According to ML-r²SCAN, triclinic Al2CuAg3Sb2Te8 (space group P-1) has a bulk modulus of 30.1 GPa.

At the ML-r²SCAN level, orthorhombic Y2Al2FeCoIr2 (space group Amm2) shows a bulk modulus of 127 GPa.

At the ML-r²SCAN level, monoclinic Na5Si4B12 (space group Cm) shows a bulk modulus of 78 GPa.

At the ML-GGA-PBEsol level, orthorhombic ReAlSi (space group Fdd2) shows a bulk modulus of 220 GPa.

At the ML-r²SCAN+rVV10 level, Ba37Sc4Al3Zn18P12 (space group P1) shows a bulk modulus of 26.1 GPa.

At the ML-r²SCAN level, K4Zn2GeSi (space group Amm2) shows a bulk modulus of 18.9 GPa.

At the ML-r²SCAN level, Rb6Ge4Te20As9 (space group P4/mmm) shows a bulk modulus of 18.7 GPa.

According to ML-r²SCAN+U, tetragonal Lu2CuO4 (space group I4/mmm) has a bulk modulus of 168 GPa.